Machine-learning estimates, not calculations

* cubic ZrRh3(100)/hexagonal titanium diboride (10-12) stack: ML-predicted r2SCAN+rVV10 work of separation 5.2 J/m²